# Machine-learning estimates for real and hypothetical materials (not calculations)

With ML-r²SCAN, we obtain for Cl in Au at 900 K a free energy change per solute atom on segregation from the bulk to grain boundaries of -0.50 eV.